These calculated values have been blurred a little, so none is exact

We ran approximate r2SCAN on aluminum hopping between interstitial positions in bixbyite yttrium oxide (charge state +3) and found that its 3D migration energy barrier E_m is 1.99 eV. We ran approximate HSE06 on the boron-scandium pair (B_Si–Sc_Si) in 4H-silicon carbide and found that its binding energy of the complex for (B_Si-Sc_Si)^{0} from B_Si^{0} + Sc_Si^{0} (positive if bound) is 1.13 eV. We ran approximate HSE06 on the niobium-tin pair (Nb_Hf–Sn_Hf) in m-hafnium oxide and found that its binding energy of the complex for (Nb_Hf-Sn_Hf)^{2-} from Nb_Hf^{0} + Sn_Hf^{2-} (positive if bound) is 0.11 eV. We ran approximate HSE06 on the aluminum-vacancy pair (Al_Ti–V_O) in rutile titanium dioxide (remark: sensitive to the host's soft mode) and found that its binding energy of the complex for neutral pair from neutral constituents (positive if bound) is 2.76 eV.